AuI2 (P-1) by ML-r²SCAN + SOC -> valence-band spin splitting 0.00 meV